Rough figures, taken from calculations and perturbed at random

Calculations on boron at the carbon position adjacent to boron at the carbon position in 4H-SiC with approximate HSE06 hybrid DFT yield a (-/2-) charge transition level above the VBM of 1.86 eV. Calculations on C on S's site next to interstitial H in 2H-WS2 (P63/mmc) with approximate HSE06 hybrid DFT yield a complex binding energy (EF at the CBM, > 0 is attractive) of 3.23 eV. With approximate HSE06 hybrid DFT, we obtain for interstitial carbon adjacent to interstitial carbon in cubic C (Fd-3m) a (+/0) charge transition level above the VBM of 0.37 eV. Calculations on zinc at the gallium position adjacent to carbon at the gallium position in wurtzite GaN with approximate HSE06 hybrid DFT yield a complex binding energy ((C_Ga–Zn_Ga)^{+} formed from C_Ga^{+} + Zn_Ga^{0}, > 0 is attractive) of 0.75 eV. Calculations on fluorine in an interstitial position adjacent to a substitutional bismuth dopant in diamond cubic Si with approximate HSE06 hybrid DFT yield a complex binding energy ((Bi_Si–F_i)^{0} formed from Bi_Si^{+} + F_i^{-}, > 0 is attractive) of 0.91 eV. Calculations on scandium at the titanium position adjacent to magnesium at the titanium position in tetragonal TiSrO3 with approximate HSE06 hybrid DFT (remark: sensitive to the host's soft mode; the perfect host can distort, which the reference lacks; Mg_Ti–Sc_Ti(-1) has rearranged away from the named sites; the host may rearrange around Mg_Ti–Sc_Ti(-1); the host may rearrange around Mg_Ti(0)) yield a complex binding energy ((Mg_Ti–Sc_Ti)^{-} formed from Mg_Ti^{0} + Sc_Ti^{-}, > 0 is attractive) of -0.35 eV. Calculations on a nitrogen monovacancy adjacent to silicon at the aluminum position in wurtzite AlN with approximate HSE06 hybrid DFT yield a complex binding energy ((Si_Al–V_N)^{+} formed from Si_Al^{+} + V_N^{0}, > 0 is attractive) of 0.2 eV. Calculations on N on O's site next to N on O's site in monoclinic ZrO2 (P21/c) with approximate HSE06 hybrid DFT yield a (4+/3+) charge transition level above the VBM of 1.62 eV. With approximate HSE06 hybrid DFT, we obtain for silicon at the gallium position adjacent to lithium at the gallium position in monoclinic Ga2O3 a (+/0) charge transition level above the VBM of 1.08 eV. Calculations on an oxygen monovacancy adjacent to sulfur at the oxygen position in baddeleyite-type HfO2 with approximate HSE06 hybrid DFT (remark: a level of S_O–v_O may be missing) yield a complex binding energy ((S_O–V_O)^{2-} formed from S_O^{-} + V_O^{-}, > 0 is attractive) of 0.1 eV. Calculations on hydrogen in an interstitial position adjacent to zirconium at the yttrium position in cubic Y2O3 (Ia-3) with approximate HSE06 hybrid DFT yield a complex binding energy ((Zr_Y–H_i)^{2-} formed from Zr_Y^{-} + H_i^{-}, > 0 is attractive) of 0.48 eV. Calculations on Ga_i migration in rock salt MgO (singly positive) with approximate HSE06 hybrid DFT yield a migration barrier for 3D diffusion of 1.19 eV. With approximate r2SCAN meta-GGA, we obtain for diffusion of scandium-site indium via scandium vacancies in bixbyite Sc2O3 (triply negative) a migration barrier for 3D diffusion of 2.19 eV. With approximate r2SCAN meta-GGA, we obtain for S_i migration in ordered zinc blende Si0.5Ge0.5 (net charge 0) (remark: The program warned of excitonic_instability at the lowest form or on the highest hop, so an electronic state may not be the lowest; At the highest saddle the closed shell isn't the lowest electronic state) a migration barrier for 3D diffusion of 1.56 eV. With approximate HSE06 hybrid DFT, we obtain for a gallium monovacancy adjacent to arsenic on the gallium site in ZB GaAs (remark: As_Ga–v_Ga can rearrange into a lower defect) a (-/2-) charge transition level above the VBM of 1.22 eV. Calculations on Zn_i migration in zinc blende GaP (doubly positive) with approximate r2SCAN meta-GGA yield a migration barrier for 3D diffusion of 1.1 eV. With approximate HSE06 hybrid DFT, we obtain for nitrogen at the oxygen position adjacent to calcium at the aluminum position in sapphire (Al2O3) (remark: the host may rearrange around Ca_Al–N_O(+2)) a (2+/0) charge transition level above the VBM of 1.54 eV. Calculations on interstitial oxygen adjacent to germanium at the lanthanum position in hexagonal La2O3 (P-3m1) with approximate HSE06 hybrid DFT yield a complex binding energy (neutral pair from neutral constituents, > 0 is attractive) of 1.46 eV. With approximate HSE06 hybrid DFT, we obtain for nitrogen at the oxygen position adjacent to magnesium at the silicon position in α-quartz SiO2 (remark: Mg_Si–N_O can rearrange into a lower defect) a complex binding energy ((Mg_Si–N_O)^{2-} formed from Mg_Si^{2-} + N_O^{0}, > 0 is attractive) of 0.15 eV. Calculations on carbon at the silicon position adjacent to boron at the silicon position in β-Si3N4 (P6_3/m) with approximate HSE06 hybrid DFT yield a (-/2-) charge transition level above the VBM of 4.12 eV. Calculations on silicon at the hafnium position adjacent to carbon at the oxygen position in monoclinic ordered Hf0.5Zr0.5O2 (Pc) (alloy with ordered site occupancy) with approximate HSE06 hybrid DFT yield a complex binding energy (neutral pair from neutral constituents, > 0 is attractive) of 1.63 eV. With approximate HSE06 hybrid DFT, we obtain for F on O's site next to a vacancy of O in HfSiO4 (I41/amd) (remark: the host may rearrange around F_O(-1); some electrons of v_O(-3) may be the host's own) a complex binding energy (EF at the CBM, > 0 is attractive) of -0.7 eV. With approximate HSE06 hybrid DFT, we obtain for an arsenic monovacancy adjacent to silicon at the gallium position in CuAu-type In0.5Ga0.5As (alloy with ordered site occupancy) a complex binding energy ((Si_Ga–V_As)^{+} formed from Si_Ga^{+} + V_As^{+} + e⁻, > 0 is attractive) of 0.03 eV. Calculations on diffusion of titanium-site aluminum via titanium vacancies in C54 TiSi2 with approximate r2SCAN meta-GGA yield a migration barrier in the (0 0 1) plane of 4.04 eV.